Properties predicted by machine learning for real and hypothetical materials:

ML-r2SCAN run on Ca2V2O7 (calcium pyrovanadate) in P-1 finished: electronic permittivity by r2SCAN = 3.8
ML-HSE06 + SOC run on interface of Al0.8125In0.1875As with Ga0.375Al0.625Sb (substrate: AlAs0.9375Sb0.0625(001)) (remark: this method failed a lab check) finished: electron barrier from the first layer into the second = -0.1 eV
ML-HSE06 run on Bi4V2O11 in P-1, Sn dopant on a Bi site (Sn_Bi) (remark: further charges may be stable) finished: transition level above valence band (+1/0) = 2.1 eV
ML-HSE06 with spin-orbit coupling where it matters, averaged at 300 K, over all directions run on CuAl5Se8 in F-43m finished: mean hole mass in HSE06 = 0.9 mₑ
an ML model of the study of adsorption in HSE06+D4 (starting from r2SCAN's structures) run on HfMoSi(013) surface in P2/m finished: adsorption energy of N by HSE06+D4 = -2.5 eV
ML-r2SCAN run on Cu3TaO4 in P-62m finished: shear modulus = 29 GPa
ML-r2SCAN+rVV10 run on amorphous Si72Mo20Y8 oxynitride with 30% N (remark: a learned potential made the glass) finished: formation energy = -2.3 eV/atom
ML-r2SCAN run on CuAl2/BP(110) finished: interface energy = 1.6 J/m²